According to ML-r2SCAN + SOC, K$_{7}$O$_{2}$BrF$_{2}$ (space group Amm2) has a linear spin-splitting coefficient for holes of 0.0701 eV Å.
According to ML-r2SCAN + SOC, Na$_{3}$CaCO$_{7}$As (space group P2$_{1}$/m) has a linear spin-splitting coefficient for holes of 0.0000 eV Å.
According to ML-r2SCAN + SOC, Al$_{2}$Na$_{2}$GeO$_{6}$ (space group C2/m) has a linear spin-splitting coefficient for holes of 0.0000 eV Å.
According to ML-r2SCAN + SOC, TlLiBr$_{4}$ (space group P2/m) has a linear spin-splitting coefficient for holes of 0.0000 eV Å.
According to ML-r2SCAN + SOC, MgYKBr$_{6}$ (space group P$\bar{3}$1c) has a linear spin-splitting coefficient for holes of 0.0000 eV Å.
According to ML-r2SCAN + SOC, Cd$_{8}$Nb$_{4}$P$_{3}$N$_{9}$ (space group P2$_{1}$/c) has a linear spin-splitting coefficient for holes of 0.0000 eV Å.
At the ML-r2SCAN + SOC level, MgCaSr$_{2}$Se$_{4}$ (space group Cmmm) shows a linear spin-splitting coefficient for holes of 0.0000 eV Å.
According to ML-r2SCAN + SOC, LiLaC$_{2}$O$_{6}$ (space group C2/c) has a linear spin-splitting coefficient for holes of 0.0000 eV Å.
At the ML-r2SCAN + SOC level, SnAgRbSe$_{2}$ (space group C2/m) shows a linear spin-splitting coefficient for holes of 0.0000 eV Å.
At the ML-r2SCAN + SOC level, Hg$_{4}$Rb$_{3}$CsI$_{4}$F$_{8}$ (space group Cmcm) shows a linear spin-splitting coefficient for holes of 0.0000 eV Å.
According to ML-r2SCAN + SOC, K2Ti(AsO4)2 (space group P-3) has a linear spin-splitting coefficient for holes of 0.0000 eV Å.
At the ML-r2SCAN + SOC level, Si$_{3}$H$_{8}$OSF$_{2}$ (space group P$\bar{1}$) shows a linear spin-splitting coefficient for holes of 0.0000 eV Å.
At the ML-r2SCAN + SOC level, ZrAlLaO$_{5}$ (space group C2/c) shows a linear spin-splitting coefficient for holes of 0.0000 eV Å.
According to ML-r2SCAN + SOC, WHfGa$_{2}$Sr$_{4}$O$_{12}$ (space group P4/m) has a linear spin-splitting coefficient for holes of 0.0000 eV Å.
According to ML-r2SCAN + SOC, LaPbKBr$_{6}$ (space group P$\bar{3}$1c) has a linear spin-splitting coefficient for holes of 0.0000 eV Å.
According to ML-r2SCAN + SOC, ZrS$_{2}$O$_{6}$ (space group P$\bar{3}$m1) has a linear spin-splitting coefficient for holes of 0.0000 eV Å.
According to ML-r2SCAN + SOC, TlIrS$_{2}$O$_{8}$ (space group C2/m) has a linear spin-splitting coefficient for holes of 0.0000 eV Å.
According to ML-r2SCAN + SOC, ScH$_{2}$I$_{3}$ (space group P6$_{3}$/mmc) has a linear spin-splitting coefficient for holes of 0.0000 eV Å.
According to ML-r2SCAN + SOC, Au$_{2}$Rb$_{3}$CsP$_{2}$ (space group Pm) has a linear spin-splitting coefficient for holes of 0.0929 eV Å.
At the ML-r2SCAN + SOC level, AgMo2S4 (space group P-1) shows a linear spin-splitting coefficient for holes of 0.0000 eV Å.
According to ML-r2SCAN + SOC, Pb$_{2}$Na$_{7}$RbO$_{7}$ (space group P2$_{1}$/c) has a linear spin-splitting coefficient for holes of 0.0000 eV Å.
At the ML-r2SCAN + SOC level, C17H14ClFN2O (space group P-1) shows a linear spin-splitting coefficient for holes of 0.0000 eV Å.
According to ML-r2SCAN + SOC, YH$_{2}$Gd$_{2}$O$_{6}$ (space group P$\bar{3}$m1) has a linear spin-splitting coefficient for holes of 0.0000 eV Å.
At the ML-r2SCAN + SOC level, SnAg$_{2}$SiTe$_{3}$Se (space group P$\bar{1}$) shows a linear spin-splitting coefficient for holes of 0.1409 eV Å.